compound; symmetry; theory; shear modulus [GPa]
monoclinic Mg₉Zn₆Cd₅S₂₀; No. 4; ML-r²SCAN; 23.0
cubic magnesium gallate; No. 227; ML-r²SCAN+U+rVV10; 85
monoclinic MnCoP₈Pd₄S₄; No. 14; ML-r²SCAN+rVV10; 65
hexagonal Ta₄AlC₂P; No. 187; ML-r²SCAN; 141
Ti47Al16In; Fmm2; ML-r²SCAN; 62
tetragonal Y₂Ho₃Lu₆Rh₃; No. 99; ML-r²SCAN; 29.5
monoclinic MnVF₅; No. 15; ML-r²SCAN+U; 32.4
orthorhombic Y₂Hf₂RuO₉; No. 18; ML-r²SCAN; 82
trigonal Ni₅Al₄As₂; No. 164; ML-r²SCAN; 36.3
tetragonal RbMg₃PS₂; No. 131; ML-r²SCAN; 20.6
orthorhombic Mg₂Sr₂In₃; No. 63; ML-r²SCAN; 21.8
rhombohedral Ta₃CaC₂; No. 166; ML-r²SCAN; 74
rhombohedral RbSb₂C₆S₂; No. 160; ML-PBEsol; 30.4
triclinic Mg₂FeSeO₆; No. 2; ML-r²SCAN+U; 66
orthorhombic Sr₂CuCoN₂; No. 47; ML-r²SCAN; 48.7
hexagonal Ba₁₂Cl₅F₁₉; No. 189; ML-r²SCAN; 22.1
Rh2VGe; I4/mmm; ML-r²SCAN+D4; 90
hexagonal EuScBi; No. 194; ML-r²SCAN+rVV10; 31.8
MgTi2O2(AsO4)2; P21/c; ML-r²SCAN+rVV10; 58
monoclinic Ag₁₆Hg₈CoSi₇Se₈S₂₄; No. 8; ML-r²SCAN+rVV10; 13.4
Ru5In; C2/m; ML-r²SCAN; 121
monoclinic RbMn₃AlO₈; No. 8; ML-r²SCAN+U; 61
cubic Zr₂Zn; No. 227; ML-r²SCAN; 41.1
Co24AgPt3C4; Fm-3m; ML-r²SCAN; 87
Sc2MnAlBi; Cmcm; ML-r²SCAN+rVV10; 42.9
C18H20N4NiO6; P-1; ML-r²SCAN+rVV10; 8.4
trigonal Sc₃Ti₂₁In₁₆N₁₆; No. 164; ML-r²SCAN; 72
monoclinic Ba₂Y₄V₄O₁₃; No. 5; ML-r²SCAN; 83
orthorhombic Y₃ZnSi₃; No. 44; ML-r²SCAN; 68
rhombohedral Zn₃Ga₂Se₆; No. 146; ML-r²SCAN+rVV10; 26.9
Ba2GaSbO; C2; ML-r²SCAN+rVV10; 21.7
rhombohedral Mo₃Te₃I; No. 148; ML-r²SCAN; 16.2